| Formula | Space group | Theory | Intrinsic resistivity at 300 K [uOhm cm] |
|---|---|---|---|
| orthorhombic HfNi2Sn3Sb10 | #22 | ML-r2SCAN | 67 |
| La4Ti9Cd3Co10B20 | I4/mmm | ML-r2SCAN | 54 |
| LaRhGe | C2/m | ML-r2SCAN | 81 |
| orthorhombic ordered Zr4MnAs1.5P2.5 | #63 | ML-r2SCAN | 90 |
| monoclinic Sc3GeTe2 | #15 | ML-r2SCAN | 26.6 |
| orthorhombic Hf4Bi3Te | #59 | ML-r2SCAN | 47 |
| orthorhombic GdZrGe | #65 | ML-PBEsol | 67 |
| monoclinic Sc2Co2Ge2C | #12 | ML-PBEsol | 39.8 |
| tetragonal Lu2MnAl4Si2 | #139 | ML-r2SCAN | 32.2 |
| monoclinic Ba2Rh2Sn2N | #12 | ML-r2SCAN | 52 |
| Th3CN2 | Immm | ML-r2SCAN | 21.1 |
| orthorhombic Li15Ga2Si | #65 | ML-r2SCAN | 25.1 |
| cubic FeRh3Mg16Al4 | #215 | ML-r2SCAN | 36.5 |
| tetragonal ordered CuIn1.5Ga0.5 | #115 | ML-r2SCAN | 6.0 |
| hexagonal TaNbInC | #194 | ML-r2SCAN | 23.1 |
| hexagonal Ac7Sn2W14Au7 | #191 | ML-r2SCAN | 85 |
| tetragonal CaIn4Cd2 | #139 | ML-PBEsol + spin-orbit coupling | 19.4 |
| tetragonal SmCo2Te2 | #129 | ML-r2SCAN | 70 |
| cubic Zr2V2GaTe8 | #225 | ML-r2SCAN | 178 |
| orthorhombic Li2AgHg | #67 | ML-r2SCAN | 12.1 |
| orthorhombic Sr2Pd2Al | #43 | ML-r2SCAN | 74 |
| tetragonal LaRu2Ge2 | #139 | ML-r2SCAN | 19.2 |
| CrSn | P213 | ML-r2SCAN | 79 |
| trigonal ordered Ba0.25Sr1.75Ni3Te0.25S1.75 | #143 | ML-r2SCAN | 68 |
| orthorhombic Ir3B4 | #71 | ML-PBEsol + spin-orbit coupling | 26.2 |
| Sc4N3 | C2/m | ML-r2SCAN | 23.3 |
| HgTi4N5 | Immm | ML-r2SCAN | 62 |
| cubic TaSn2 | #225 | ML-r2SCAN | 53 |
| Hf2BeN2 | R3m | ML-r2SCAN | 23.0 |
| Y2Co2RhV6 | Cmmm | ML-r2SCAN | 67 |
| monoclinic YCr3Bi2O12 | #13 | ML-PBEsol | 118 |
| orthorhombic Al2F | #65 | ML-PBEsol | 14.9 |